| compound | space group | system | method | formation enthalpy [eV] |
|---|---|---|---|---|
| Rb5Li3BaMgNi2As4S4 | P-1 | neutral S vacancy, S-rich | ML-r2SCAN | 4.7 |
| W6Mg3ScSi8 | P1 | neutral vacancy on the silicon sublattice, silicon chemical potential at its upper limit | ML-PBEsol | 2.2 |
| Hf6CoS4 | Cmcm | neutral vacancy on the sulfur sublattice, sulfur chemical potential at its upper limit | ML-r2SCAN | 3.8 |
| Cu2Bi2TeS3 | C2 | neutral S vacancy, S-rich | ML-r2SCAN | 1.6 |